Learned estimates of DFT results for real and hypothetical materials:

compound & symmetry & theory & surface formation energy [J m⁻²] \\
\hline
cubic Zn3Nd(211) surface & Pm-3m, no. 221 & ML-LDA & 1.13 \\